Crystal	Theory	Remark	Young's modulus [GPa]
amorphous tellurium niobium zirconium oxide (Te$_{0.53}$Nb$_{0.24}$Zr$_{0.23}$O$_{2.12}$)	ML-r²SCAN+rVV10	a learned potential made the glass	61
amorphous B-Fe-Hf (17 at.% Fe and 16 at.% Hf, balance B)	ML-r²SCAN	a learned potential made the glass; the modulus is about 15% above a fully relaxed glass's	245
amorphous Si$_{26.1}$Zn$_{15.1}$Nb$_{4.6}$O$_{4.9}$N$_{49.3}$	ML-r²SCAN+rVV10	a learned potential made the glass	181
amorphous Nb58La42 oxide	ML-r²SCAN+rVV10	a learned potential made the glass	75
amorphous Hf66P22Zr12 oxide	ML-r²SCAN+rVV10	a learned potential made the glass	114
amorphous (Bi$_{0.51}$Al$_{0.49}$)$_{2}$O$_{3}$	ML-r²SCAN+rVV10	a learned potential made the glass	73
amorphous Mo-Si-H (12 at.% Si and 10 at.% H, balance Mo, density 2.624 g/cm³)	ML-r²SCAN+rVV10	a learned potential made the glass	236
amorphous Ni-Ba-C-B (16 at.% Ba, 11 at.% C and 4 at.% B, balance Ni)	ML-r²SCAN	a learned potential made the glass; the modulus is about 15% above a fully relaxed glass's	60
amorphous silicon indium boron oxide (Si$_{0.71}$In$_{0.16}$B$_{0.13}$O$_{1.855}$)	ML-r²SCAN+rVV10	a learned potential made the glass	59
amorphous Al72Si22B6 oxynitride with 5% N	ML-r²SCAN+rVV10	a learned potential made the glass	132
amorphous S-Se-Ge-Te (37 at.% Se, 9 at.% Ge and 5 at.% Te, balance S)	ML-r²SCAN+rVV10	a learned potential made the glass	11.4
amorphous Hf$_{22.6}$Zr$_{7.5}$Sr$_{5.7}$O$_{60.3}$N$_{3.8}$	ML-r²SCAN+rVV10	a learned potential made the glass	125
amorphous Co-B-Ti (12 at.% B and 4 at.% Ti, balance Co)	ML-r²SCAN	a learned potential made the glass; the modulus is about 15% above a fully relaxed glass's	164
amorphous Hf52Sc48 oxide	ML-r²SCAN+rVV10	a learned potential made the glass	145
amorphous W73N18Ni9	ML-r²SCAN	a learned potential made the glass; the modulus is about 15% above a fully relaxed glass's	227
amorphous Si$_{30.1}$Ba$_{2.1}$Al$_{1.8}$B$_{1.8}$O$_{57.1}$N$_{7.1}$	ML-r²SCAN+rVV10	a learned potential made the glass	73